Estimates, from a fitted model

This thesis concerns tetragonal Y0.2Ce1.8TeO2 (space group I4/mmm), which has an ML-estimated lattice parameter c of 12.21 Å.